Approximate values from a learned model for materials that may not exist:

Crystal  Method  Remark  Elastic modulus (E) [GPa]
amorphous Al90Ba10 oxide  ML-r²SCAN+rVV10  a learned potential made the glass  126